compound, space group, method, maximum plasma frequency [eV]
RuB, Cmcm, ML-r2SCAN, 7.21
tetragonal Ti4RuIr3, No. 139, ML-r2SCAN, 5.28
hexagonal NaBi3Sb2, No. 194, ML-r2SCAN, 2.58
Y2CoAuZn, P21/m, ML-r2SCAN, 3.17
orthorhombic YNb2CuB, No. 28, ML-r2SCAN, 3.73
hexagonal Ho3Pd11B4, No. 191, ML-r2SCAN, 4.19
Mg4Rh3Ag, I4/mmm, ML-r2SCAN, 5.38
tetragonal Sr3Zn2, No. 127, ML-r2SCAN, 3.23
tetragonal NbMn12, No. 119, ML-r2SCAN, 1.58
tetragonal Ba4O3, No. 139, ML-r2SCAN, 2.70
orthorhombic Mg2Hf3Ga, No. 25, ML-r2SCAN, 4.44
tetragonal CaSc7Cu4Sn10, No. 119, ML-r2SCAN, 3.45